{"compound": "GdAgTeS", "space_group": "#160", "method": "ML-r²SCAN", "effective hole mass [m_0]": 0.53}
{"compound": "CuGaZn₂Mg₁₂Te₇Se₉", "space_group": "#14", "method": "ML-r2SCAN+rVV10", "effective hole mass [m_0]": 1.33}
{"compound": "β-ZnC₂O₄", "method": "ML-r2SCAN+rVV10", "effective hole mass [m_0]": 2.50}
{"compound": "CaBaSi", "space_group": "#62", "method": "ML-r²SCAN", "effective hole mass [m_0]": 0.94}
{"compound": "Bi₂NaSeO₆", "space_group": "#12", "method": "ML-r2SCAN+rVV10", "effective hole mass [m_0]": 3.7}
{"compound": "Na2PuF6", "space_group": "Immm", "method": "ML-r²SCAN", "effective hole mass [m_0]": 15.6}
{"compound": "Be₂ZnTe₃", "space_group": "#186", "method": "ML-r2SCAN+rVV10", "effective hole mass [m_0]": 0.50}
{"compound": "C15H8Cl4N2O", "space_group": "Pmm2", "method": "ML-r2SCAN+rVV10", "effective hole mass [m_0]": 5.3}
{"compound": "CaOHF", "space_group": "#62", "method": "ML-r2SCAN+rVV10, averaged at 300 K", "avg. mh* [m_0]": 3.7}
{"compound": "Ni3MoO6", "space_group": "R3", "method": "ML-r2SCAN+U", "effective hole mass [m_0]": 3.7}
{"compound": "CdZr2TeO8", "space_group": "Cmmm", "method": "ML-r²SCAN", "effective hole mass [m_0]": 2.04}
{"compound": "AgNaRb₂O₂", "space_group": "#72", "method": "ML-r²SCAN", "effective hole mass [m_0]": 3.4}